Values estimated by a neural network for materials that may not exist:

[ML-r2SCAN] Mg3In4N6 in P-3m1, (10-13) surface: work function = 4.17 eV
[ML-r2SCAN] C2H3ClOS in Pnma: electronic dielectric permittivity εel (r2SCAN meta-GGA) = 2.73
[ML-r²SCAN+rVV10 and PBEsol+U] LiIn3GaP3TeS in Imm2: electronic part of the relative permittivity (εel) = 8.9
[ML-r²SCANh] La2Cu2O2TeS in P4mm: estimated bandgap energy = 2.28 eV
[ML-r2SCAN] CaAc4CdOs2O16 in P-6: estimated bandgap energy = 1.03 eV
[ML-HSE06 with spin–orbit coupling] junction between In0.1875Al0.8125As0.1875Sb0.8125 and GaAsP (P fraction 0.25) on In0.75Al0.25As(001) (remark: this method failed a lab check): Ec(GaAs0.75P0.25) - Ec(In0.1875Al0.8125As0.1875Sb0.8125) = -0.79 eV
[ML-r²SCAN+rVV10] Na(110) on top of fluorite-type ThO2(111) (remark: this method failed a lab check): interface separation energy = 0.42 J/m²
[ML-HSE06] TlCeSe2 in R-3m: electronic part of the relative permittivity (εel) = 6.56
[ML-HSE06] amorphous silicon strontium oxide (Si0.78Sr0.22O1.78) (remark: a learned potential made the glass): estimated band gap including tail states = 5.42 eV
[ML-r²SCAN+rVV10] amorphous zinc tin hafnium oxide (Sn/(Zn+Sn+Hf) = 0.33, Hf/(Zn+Sn+Hf) = 0.23) (remark: a learned potential made the glass): modulus of elasticity = 120 GPa
[ML-r2SCAN] Mg4ZnIn4Ir in I4/mmm: formation energy = -0.18 eV per atom
[ML-r²SCAN+rVV10] MgNb2O6(100) (Pbcn) with a NaF(100) (Fm-3m) overlayer (remark: this method failed a lab check): work of separation per unit area = 0.91 J/m²
[ML-r²SCAN+rVV10 with HSE06 band edges] ScPt3(111) (Pm-3m)/LaCuOSe(102) (P4/nmm), coincidence cell 3 (remark: this method failed a lab check): ΦBn = 1.79 eV
[ML-r²SCAN with HSE06 band edges] BaGeTeO6 in P-6c2, La_Ba, at the chemical potential limit most favorable to the defect (remark: further charges may be stable): E_form (EF at midgap) = -0.22 eV
[ML-r²SCAN+rVV10] Bi in R-3m, dilute As solute: dissolution energy from the elemental solute = 0.29 eV
[ML-r²SCAN with HSE06 band edges] ZnSiHgAs5P in C2/c, V_P (remark: further charges may be stable): ε(+/0) − Ev = 0.38 eV
[ML-r2SCAN] Zr5Nb3N4 in Pm: estimated bandgap energy = 0.00 eV
[ML-r2SCAN] Cu3VTeSe3 in R3m: electronic part of the relative permittivity (εel) = 8.4
[ML-r²SCAN+U+rVV10] SiNi2PdO6 in Amm2: estimated bandgap energy = 0.66 eV
[ML-r2SCAN] Nd2Al15VCo4Ni4 in P4/mmm (remark: 4f levels left out): estimated bandgap energy = 0.00 eV
[ML-r²SCAN+rVV10] MgO2H2(0001) (P-3m1) with a PtAs2(100) (Pa-3) overlayer (remark: this method failed a lab check): work of separation per unit area = 0.29 J/m²
[ML-r2SCAN] Ba3(PO4)2 in R-3m: static εr = 13.5
[ML-r2SCAN] Ho3Nb5 in P-1: formation energy = 0.09 eV per atom
[ML-r2SCAN] Ba2Ni2Ge in C2/c, (100) surface: E_surf = 0.48 J/m²